A fitted model's guesses for real and hypothetical materials (not first-principles results).

[ML-r2SCAN+rVV10 with HSE06 band edges] rock salt-type LiF(001)–TiAl(101) interface: φBn = 5.2 eV